ML-r2SCAN gives a neutral Se-site vacancy in S1 Sc2 Se2 [C2/m, No. 12] (Se-rich chemical potentials) a formation energy of the unrelaxed defect of 4.2 eV.
ML-r2SCAN gives a neutral Sn vacancy in CoSn [P-1] (Sn-rich) a formation energy of the unrelaxed defect of 2.2 eV.